Estimates for ideal, clean interfaces

| compound | functional | remark | work of separation [J/m²] |
|---|---|---|---|
| rhombohedral NaInSe2(10-14) with a tetragonal Pt3Ge(112) overlayer | estimated r²SCAN+rVV10 | this method failed a lab check: work of separation | 1.23 |
| Pm-3m ScAl3(100) on F-43m ZnSe(110) | estimated r²SCAN+rVV10 | this method failed a lab check: work of separation | 1.06 |
| cubic HfPdSn(100) with a cubic BaSe(100) overlayer | estimated r²SCAN+rVV10 | - | 1.4 |
| Pm-3m HoRh(111) on R-3m GaGeTe(0001) | estimated r²SCAN+rVV10 | this method failed a lab check: work of separation | 1.44 |
| I41/a ZrGeO4(112) on P-31m InSiTe3(0001) | estimated r²SCAN+rVV10 | - | 0.35 |
| I41/amd YSi2(101) on Im-3m W(111) | estimated r²SCAN+rVV10 | - | 4.16 |
| I4/mcm W5Si3(100) on P213 PdGa(100) | estimated r²SCAN+rVV10 | - | 2.76 |
| orthorhombic Ti3B4(001) with a tetragonal WSi2(110) overlayer | estimated r²SCAN+rVV10 | - | 3.78 |
| Pbcn Rh2O3(100) on Ia-3 Ho2O3(100) | estimated r²SCAN+rVV10 | - | 1.64 |
| Pb(111)/MnP-structured NiSi(111) | estimated r²SCAN+rVV10 | this method has passed no lab check, and failed one on pairs that react | 1.53 |
| R32 Ni3Se2(10-11) on I4/mmm BaO2(001) | estimated r²SCAN+rVV10 | this method failed a lab check: work of separation | 0.43 |
| cubic CoSi2(110) with a tetragonal Mo3B2(110) overlayer | estimated r²SCAN+rVV10 | - | 4.98 |
| Al(111) on Sr-ended SrHfO3(010) (orthorhombic perovskite structure) | estimated r²SCAN+rVV10 | this method failed a lab check: a work of adhesion's change between two substrates | 1.11 |
| P-3m1 Ti2O(01-11) on Fm-3m CdF2(110) | estimated r²SCAN+rVV10 | this method failed a lab check: work of separation | 2.3 |
| orthorhombic Na2PtO2(001) with a hexagonal Cd(10-10) overlayer | estimated r²SCAN+rVV10 | this method failed a lab check: work of separation | 0.66 |
| hexagonal Li3As(10-10) with a tetragonal SmSF(001) overlayer | estimated r²SCAN+rVV10 | - | 0.56 |
| cubic Laves phase MgCu2(110) with a C15 PrPt2(110) overlayer | estimated r²SCAN+rVV10 | - | 3.11 |
| hexagonal VP(10-10) with a tetragonal Nb3B2(100) overlayer | estimated r²SCAN+rVV10 | - | 5.42 |
| rhombohedral AlF3(0001) with a rhombohedral Ba2PCl(0001) overlayer | estimated r²SCAN+rVV10 | - | 0.67 |
| Fm-3m ZrB12(111) on P6/mmm YCu5(0001) | estimated r²SCAN+rVV10 | - | 5.24 |
| rhombohedral Ti5Al2C3(0001) with a CrB-type TaB(010) overlayer | estimated r²SCAN+rVV10 | - | 5.4 |
| D03-ordered Fe3Al(100) with a face-centered cubic Au(110) overlayer | estimated r²SCAN+rVV10 | - | 3.5 |
| cubic RbF(100) with a monoclinic Cu6Sn5(001) overlayer | estimated r²SCAN+rVV10 | this method failed a lab check: work of separation | 0.37 |
| tetragonal BaMoO4(001) with a Pu2C3-type Y2C3(100) overlayer | estimated r²SCAN+rVV10 | this method failed a lab check: work of separation | 1.47 |